Surrogate-model predictions

Within ML-predicted HSE06, one Cl atom in an interstitial position paired with the W-on-Ga substitution at nearest-neighbour distance in hexagonal GaN is found to have a stabilization energy of the pair in W_Ga(0) + Cl_i(-1) → W_Ga–Cl_i(-1) of 1.06 eV.
Within ML-HSE06, the Sn_C-N_i pair in 4H-SiC is found to have a binding energy (positive if they attract) (Fermi level at the conduction band's bottom) of 0.06 eV.